Machine-learning estimates, not calculations

Pnma LaAsTe(001) on R-3m KYS2(10-14)
functional: surrogate r2SCAN+rVV10
work of separation (WoS): 0.72 J m⁻²

Fm-3m AgBr(100) on Fdd2 PtF4(100)
functional: surrogate r2SCAN+rVV10
work of separation (WoS): 0.86 J m⁻²

P4/mmm CoPt(001) on I4/mcm Nb5Ge3(211)
functional: surrogate r2SCAN+rVV10
work of separation (WoS): 4.52 J m⁻²

orthorhombic BaAg₂(011)/orthorhombic Ba₂ZnAs₂(010) interface
functional: surrogate r2SCAN+rVV10
remark: this method failed a lab check: work of separation
work of separation (WoS): 0.68 J m⁻²

hexagonal Cr₂AlC(0001)/cubic Ta(110) interface
functional: surrogate r2SCAN+rVV10
work of separation (WoS): 5.55 J m⁻²

trigonal Ag₂F(01-11)/rhombohedral RbSmSe₂(10-14) interface
functional: surrogate r2SCAN+rVV10
remark: this method failed a lab check: work of separation
work of separation (WoS): 0.93 J m⁻²

cubic Ta(110)/rhombohedral RbLaSe₂(10-14) interface
functional: surrogate r2SCAN+rVV10
remark: this method failed a lab check: work of separation
work of separation (WoS): 1.23 J m⁻²

Fm-3m Pt(111) on F-43m InP(111)B
functional: surrogate r2SCAN+rVV10
remark: this method failed a lab check: work of separation
work of separation (WoS): 2.93 J m⁻²

I-4 Ni3P(110) on F-43m ZnS(110)
functional: surrogate r2SCAN+rVV10
remark: this method failed a lab check: work of separation
work of separation (WoS): 0.96 J m⁻²

cubic Ni₃Ge(111)/cubic TmAu(100) interface
functional: surrogate r2SCAN+rVV10
work of separation (WoS): 3.4 J m⁻²

Zn(0001)/B-terminated ReB₂(0001) interface
functional: surrogate r2SCAN+rVV10
remark: this method has passed no lab check, and failed one on pairs that react
interfacial cleavage energy: 1.21 J m⁻²

tetragonal Hf₂Si(211)/rhombohedral BaB₂O₄(11-20) interface
functional: surrogate r2SCAN+rVV10
remark: this method failed a lab check: work of separation
work of separation (WoS): 1.22 J m⁻²